Surrogate-model predictions

At the ML-estimated r2SCAN meta-GGA level, vacancy-mediated K diffusion on the Si sublattice in 4H-SiC (+1 charge state) shows a migration barrier of 4.9 eV.
At the ML-r2SCAN meta-GGA level, Br hopping between interstitial positions in ZnTe (-1 charge state) shows a migration barrier of 0.83 eV.
At the estimated r2SCAN meta-GGA level, La hopping between interstitial positions in GaP (+3 charge state) shows a migration barrier of 1.49 eV.
At the surrogate r2SCAN meta-GGA level, Zr hopping between interstitial positions in GaN (+2 charge state) shows a migration barrier of 1.9 eV.
According to estimated HSE06 hybrid DFT, Ga migration by the interstitial mechanism in Si3N4 [P63/m] (β-phase, charge -1) has a migration barrier of 0.23 eV.
According to estimated r2SCAN meta-GGA, Mo hopping between interstitial positions in CdTe (+1 charge state) has a migration barrier of 0.81 eV.
According to ML-predicted r2SCAN meta-GGA, vacancy-mediated Ba diffusion on the Hf sublattice in monoclinic HfO₂ (-6 charge state) has a migration barrier of 3.08 eV.
According to ML-r2SCAN meta-GGA, B migration by the vacancy mechanism in MgO [Fm-3m] (rock-salt, on Mg's site, paired with a vacancy of Mg, charge -1) has a migration barrier of 2.13 eV.
According to estimated r2SCAN meta-GGA, Ag hopping between interstitial positions in zircon-type ZrSiO₄ (+2 charge state) has a migration barrier of 0.23 eV.
At the ML-predicted r2SCAN meta-GGA level, Ti hopping between interstitial positions in Ge (neutral) shows a migration barrier of 1.2 eV.
According to ML-predicted r2SCAN meta-GGA, vacancy-mediated Hf diffusion on the Ga sublattice in GaSb (-1 charge state) has a migration barrier of 1.8 eV.
According to surrogate r2SCAN meta-GGA, Pt hopping between interstitial positions in ZnSe (+1 charge state) has a migration barrier of 0.36 eV.
According to ML-r2SCAN meta-GGA, vacancy-mediated N diffusion on the Ru sublattice in Ru has a migration barrier of 1.67 eV.
According to estimated r2SCAN meta-GGA, Sb hopping between interstitial positions in bixbyite In₂O₃ (-1 charge state) has a migration barrier of 1.25 eV.
According to ML-predicted HSE06 hybrid DFT, Cr migration by the interstitial mechanism in WS2 [P63/mmc] (bulk 2H, charge 0) has a migration barrier of 0.94 eV.
According to estimated r2SCAN meta-GGA, vacancy-mediated H diffusion on the Si sublattice in Si (+1 charge state) has a migration barrier of 1.57 eV.
According to ML-HSE06 hybrid DFT, Br hopping between interstitial positions in rhombohedral LiTaO₃ (-1 charge state) has a migration barrier of 1.24 eV.
According to ML-estimated r2SCAN meta-GGA, Al hopping between interstitial positions in bulk 2H-MoS₂ (+3 charge state) has a migration barrier of 1.21 eV.
At the surrogate r2SCAN meta-GGA level, Re migration by the interstitial mechanism in ZrO2 [P21/c] (monoclinic, charge +3) shows a migration barrier of 2.87 eV.
At the ML-predicted r2SCAN meta-GGA level, Fe migration by the interstitial mechanism in TiO2 [P42/mnm] (rutile, charge +3) shows a migration barrier of 1.31 eV.
At the estimated r2SCAN meta-GGA level, vacancy-mediated Li diffusion on the Ti sublattice in C54 TiSi₂ shows a migration barrier of 3.18 eV.
At the estimated r2SCAN meta-GGA level, Ta hopping between interstitial positions in zincblende ZnS (+3 charge state) shows a migration barrier of 1.25 eV.
At the ML-estimated HSE06 hybrid DFT level, Sb hopping between interstitial positions in corundum Al₂O₃ (+1 charge state) shows a migration barrier of 1.96 eV.
At the ML-predicted r2SCAN meta-GGA level, Br hopping between interstitial positions in AlAs (-1 charge state) shows a migration barrier of 1.08 eV.